Estimated by a model fitted to DFT

surrogate r2SCAN+rVV10 predicts that P63/mmc Be(0001) on Pm-3m CsPbCl3(100) (remark: this method failed a lab check: work of separation) has a work of separation per unit area of 0.46 J/m2. surrogate r2SCAN+rVV10 gives the barium iodide (101) [Pnma]/SrZn₂As₂(10-11) [P-3m1] interface a work of separation per unit area of 0.28 J/m2. surrogate r2SCAN+rVV10 predicts that the Co₂FeSi(110) [Fm-3m]/titanium dioxide (112) [I4₁/amd] interface (remark: this method failed a lab check: work of separation) has a work of separation per unit area of 1.03 J/m2. surrogate r2SCAN+rVV10 gives the hafnium(0001) [P6₃/mmc]/YZn(110) [Pm-3m] interface a work of separation per unit area of 2.89 J/m2. surrogate r2SCAN+rVV10 predicts that the copper(100) [Fm-3m]/praseodymium oxytelluride (103) [I4/mmm] interface (remark: this method failed a lab check: work of separation) has a work of separation per unit area of 1.31 J/m2. surrogate r2SCAN+rVV10 predicts that the TmMg(100) [Pm-3m]/Cu₁₅Si₄(110) [I-43d] interface has a work of separation per unit area of 3.24 J/m2. surrogate r2SCAN+rVV10 gives the molybdenum diphosphide (111) [Cmc2₁]/LaGa₂(10-11) [P6/mmm] interface a work of separation per unit area of 2.23 J/m2. surrogate r2SCAN+rVV10 gives a titanium aluminide (101) coating on ilmenite-type magnesium titanate (0001) (remark: this method failed a lab check: a work of adhesion's change between two substrates) an interface separation energy of 1.72 J/m2. surrogate r2SCAN+rVV10 predicts that the YAg(110) [Pm-3m]/Ti₂InN(0001) [P6₃/mmc] interface has a work of separation per unit area of 2.88 J/m2. surrogate r2SCAN+rVV10 predicts that the strontium(10-11) [P6₃/mmc]/trinickel boride (010) [Pnma] interface has a work of separation per unit area of 2.69 J/m2. surrogate r2SCAN+rVV10 predicts that the nickel(111) [Fm-3m]/BaPdS₂(110) [Cmcm] interface (remark: this method failed a lab check: work of separation) has a work of separation per unit area of 1.68 J/m2. surrogate r2SCAN+rVV10 predicts that the lead(100) [Fm-3m]/lithium cobalt oxide (10-14) [R-3m] interface (remark: this method failed a lab check: work of separation) has a work of separation per unit area of 0.76 J/m2. surrogate r2SCAN+rVV10 gives the Pd₂Ge(10-10) [P-62m]/aluminum(111) [Fm-3m] interface a work of separation per unit area of 3.02 J/m2. surrogate r2SCAN+rVV10 gives F-43m NiMnSb(111) on Pm-3m YZn(100) a work of separation per unit area of 3.01 J/m2. surrogate r2SCAN+rVV10 predicts that the cesium germanium iodide (11-20) [R3m]/zirconia(110) [Fm-3m] interface has a work of separation per unit area of 0.49 J/m2. surrogate r2SCAN+rVV10 predicts that the bismuth diselenide (100) [C2/m]/lanthanum copper oxyselenide (102) [P4/nmm] interface has a work of separation per unit area of 0.74 J/m2. surrogate r2SCAN+rVV10 predicts that the Ni₃Sn₄(20-1) [C2/m]/tungsten carbide (10-11) [P-6m2] interface has a work of separation per unit area of 3.37 J/m2. surrogate r2SCAN+rVV10 gives the Sr₃As₄(010) [Fdd2]/platinum(II) sulfide (110) [P4₂/mmc] interface a work of separation per unit area of 1.56 J/m2. surrogate r2SCAN+rVV10 gives Pnma Ru2Si(001) on Fm-3m HfN(100) a work of separation per unit area of 3.41 J/m2. surrogate r2SCAN+rVV10 predicts that the ZrNi₃(10-11) [P6₃/mmc]/titanium diselenide (0001) [P-3m1] interface has a work of separation per unit area of 2.01 J/m2. surrogate r2SCAN+rVV10 predicts that the discandium carbide (0001) [P-3m1]/lithium sulfide (111) [Fm-3m] interface (remark: this method failed a lab check: work of separation) has a work of separation per unit area of 0.69 J/m2. surrogate r2SCAN+rVV10 gives R-3m PtCoO2(0001) on P63/mmc Mg(0001) a work of separation per unit area of 4.68 J/m2. surrogate r2SCAN+rVV10 gives a silver(111) coating on B-terminated aluminium diboride-type magnesium diboride (10−14) (remark: this method has passed no lab check, and failed one on pairs that react) an interface separation energy of 1.77 J/m2. surrogate r2SCAN+rVV10 gives Fm-3m BaS(100) on I4/mmm Sr4As2O(101) a work of separation per unit area of 0.75 J/m2. surrogate r2SCAN+rVV10 gives the Ti₂AlC(0001) [P6₃/mmc]/Cr₅B₃(112) [I4/mcm] interface a work of separation per unit area of 5.09 J/m2. surrogate r2SCAN+rVV10 gives the tantalum iridium telluride (001) [Pmn2₁]/titanium monosilicide (001) [Pnma] interface a work of separation per unit area of 0.85 J/m2. surrogate r2SCAN+rVV10 predicts that the copper(100) [Fm-3m]/Sr₃Sn₂O₇(100) [Cmcm] interface (remark: this method failed a lab check: work of separation) has a work of separation per unit area of 0.94 J/m2. surrogate r2SCAN+rVV10 gives a gold(111) coating on anti-rutile-type dititanium nitride (111) (remark: this method has passed no lab check, and failed one on pairs that react) an interface separation energy of 2.59 J/m2. surrogate r2SCAN+rVV10 gives Fm-3m Li2Te(110) on R-3m RbNdSe2(10-14) a work of separation per unit area of 0.46 J/m2. surrogate r2SCAN+rVV10 gives the YCu₅(11-21) [P6/mmm]/lanthanum tristannide (110) [Pm-3m] interface a work of separation per unit area of 2.23 J/m2. surrogate r2SCAN+rVV10 gives the Cu₃Al(021) [Pmmn]/yttrium disilicide (10-10) [P6/mmm] interface a work of separation per unit area of 2.35 J/m2. surrogate r2SCAN+rVV10 gives the aluminum(110) [Fm-3m]/sodium selenide (111) [Fm-3m] interface (remark: this method failed a lab check: work of separation) a work of separation per unit area of 0.43 J/m2.